Crystal & Method & Remark & E-modulus [GPa] \\
\hline
amorphous bismuth niobium germanium aluminum oxide (Bi₀.₆₂Nb₀.₂₃Ge₀.₁₂Al₀.₀₃O₁.₇₉) & ML-r2SCAN+rVV10 & a learned potential made the glass & 54 \\
amorphous In38Zn15Te47 & ML-r2SCAN+rVV10 & a learned potential made the glass & 33.8 \\
Zr-Ni-Mo glass (27 at.% Ni and 25 at.% Mo, balance Zr) & ML-r2SCAN & a learned potential made the glass; the modulus is about 15% above a fully relaxed glass's & 90 \\
amorphous indium tin aluminum oxide (In₀.₅₅Sn₀.₃₅Al₀.₁O₁.₆₇₅) & ML-r2SCAN+rVV10 & a learned potential made the glass & 117 \\
amorphous Ca-H-N-Sr (35 at.% H, 5 at.% N and 5 at.% Sr, balance Ca, ρ = 1.956 g/cm³) & ML-r2SCAN+rVV10 & a learned potential made the glass & 30.9 \\
amorphous Ti62Si31Hf7 oxide & ML-r2SCAN+rVV10 & a learned potential made the glass & 95 \\
amorphous Ge45Hf27Ti18Nb10 oxide & ML-r2SCAN+rVV10 & a learned potential made the glass & 83 \\
amorphous yttrium magnesium oxide (Y₀.₅₆Mg₀.₄₄O₁.₂₈) & ML-r2SCAN+rVV10 & a learned potential made the glass & 114 \\
amorphous Mo39B42N12W7 & ML-r2SCAN & a learned potential made the glass; the modulus is about 15% above a fully relaxed glass's & 268 \\
amorphous SiBON (33 at.% Si, 2.1 at.% B, 56.5 at.% O and 8.4 at.% N) & ML-r2SCAN+rVV10 & a learned potential made the glass & 82 \\
Co-Si-W glass (20 at.% Si and 11 at.% W, balance Co) & ML-r2SCAN & a learned potential made the glass; the modulus is about 15% above a fully relaxed glass's & 186 \\
amorphous As-Se-Ge-S (31 at.% Se, 15 at.% Ge and 13 at.% S, balance As) & ML-r2SCAN+rVV10 & a learned potential made the glass & 19.7 \\
amorphous lanthanum tantalum titanium oxide (La₀.₅₄Ta₀.₂₅Ti₀.₂₁O₁.₈₅₅) & ML-r2SCAN+rVV10 & a learned potential made the glass & 89 \\
amorphous Ge40S29Se20Te11 & ML-r2SCAN+rVV10 & a learned potential made the glass & 23.5 \\
amorphous Zr-Lu-O (cation ratio Zr:Lu = 80:20) & ML-r2SCAN+rVV10 & a learned potential made the glass & 136 \\
amorphous Zr48La24Au17Cu11 & ML-r2SCAN & a learned potential made the glass; the modulus is about 15% above a fully relaxed glass's & 48.9 \\
amorphous Te-O-Bi (43 at.% O and 8 at.% Bi, balance Te) & ML-r2SCAN+rVV10 & a learned potential made the glass & 29.8 \\
amorphous Si-Te-Ge (29 at.% Te and 18 at.% Ge, balance Si) & ML-r2SCAN+rVV10 & a learned potential made the glass & 55 \\
amorphous N oxynitride with 83% N & ML-r2SCAN+rVV10 & a learned potential made the glass & 40.7 \\
amorphous Sn66In20Ge8W6 oxide & ML-r2SCAN+rVV10 & a learned potential made the glass & 115 \\
amorphous ZnZrON (24.3 at.% Zn, 20.7 at.% Zr, 33.5 at.% O and 21.4 at.% N) & ML-r2SCAN+rVV10 & a learned potential made the glass & 119 \\
amorphous Te-Se-Nb (21 at.% Se and 10 at.% Nb, balance Te) & ML-r2SCAN+rVV10 & a learned potential made the glass & 19.9 \\
amorphous indium silicon gallium aluminum oxide (In₀.₄₅Si₀.₃₉Ga₀.₁Al₀.₀₆O₁.₆₉₅) & ML-r2SCAN+rVV10 & a learned potential made the glass & 90 \\
amorphous N:H (43 at.% H, ρ = 2.836 g/cm³) & ML-r2SCAN+rVV10 & a learned potential made the glass & 415 \\
amorphous silicon tantalum boron oxide (Si₀.₅₆Ta₀.₂₆B₀.₁₈O₂.₀₄) & ML-r2SCAN+rVV10 & a learned potential made the glass & 60 \\
amorphous C:H (13 at.% H, ρ = 3.455 g/cm³) & ML-r2SCAN+rVV10 & a learned potential made the glass & 723 \\
amorphous Te-Se-Sb (36 at.% Se and 26 at.% Sb, balance Te) & ML-r2SCAN+rVV10 & a learned potential made the glass & 20.0 \\
Co-B-W glass (8 at.% B and 2 at.% W, balance Co) & ML-r2SCAN & a learned potential made the glass; the modulus is about 15% above a fully relaxed glass's & 162 \\
amorphous Sn60Nb32Mo8 oxide & ML-r2SCAN+rVV10 & a learned potential made the glass & 101 \\
amorphous SiAlBON (25.3 at.% Si, 8.6 at.% Al, 6.9 at.% B, 30.2 at.% O and 29 at.% N) & ML-r2SCAN+rVV10 & a learned potential made the glass & 151 \\
amorphous Sn60Mg40 oxide & ML-r2SCAN+rVV10 & a learned potential made the glass & 131 \\
amorphous La39Ca33Cr28 oxide & ML-r2SCAN+rVV10 & a learned potential made the glass & 66 \\